Surrogate-model predictions

Q: What does ML-predicted HSE06 give for a Be_i-F_O pair in beta-gallium oxide [C2/m, no. 12] (remark: shallow levels aren't counted)?
A: The transition level above valence band (+3/+1) is 3.56 eV.

Task: estimate the ML-estimated HSE06 result for a Sr_Si-B_Si pair in silicon-I (remark: shallow levels aren't counted).
Answer: transition level above valence band (0/-1) 0.68 eV

Task: estimate the estimated r2SCAN result for vacancy-mediated S diffusion on the O sublattice in ZrO2 (zirconia) [P4_2/nmc, no. 137] (tetragonal, net charge 0).
Answer: migration barrier 2.35 eV

Task: estimate the surrogate HSE06 result for a K_i-Si_O pair in c-indium oxide (remark: shallow levels aren't counted).
Answer: transition level above valence band (+5/+3) 1.51 eV